Surrogate-model predictions

Formula, Symmetry, Case, Method, Migration barrier [eV]
SiC, P63mc, "Au migration by the vacancy mechanism, 4H, on C's site, paired with a vacancy of C, charge +1", surrogate HSE06, 4.11